Estimates, from a fitted model

Columns: ML-estimated atomic volume Ω [Å³/atom]; ML-estimated melting point [kelvins]; ML-estimated volume modulus [GPa]; ML-estimated shear modulus G [gigapascals]
K2Mn3V2PdO11 13.75 1335 65 30
Rb4Sc2Si8O21 14.45 1581 68 42
TiTl$_3$Ag$_9$F$_9$ 17.16 780 43 12
NiH$_3$ 5.68 720 110 61
YbV$_5$Rh 15.59 1551 150 51
Y(BTe2)3 26.6 1052 26 15
RbZr$_2$P$_3$O$_{12}$ 14.55 1787 62 45
AsClO$_2$F$_8$ 14.55 230 10 5.5